rhombohedral CoIn (R-3c, No. 167) by ML-r2SCAN -> bulk resistivity at room temperature 25.6 uOhm cm
Sr0.5Ca0.5SnO3/PbTiO3 interface on a (001) SrTiO3 substrate by an ML model of a dielectric-dependent hybrid + spin-orbit coupling (remark: this method failed a lab check) -> conduction band offset Ec(second layer) − Ec(first layer) -0.71 eV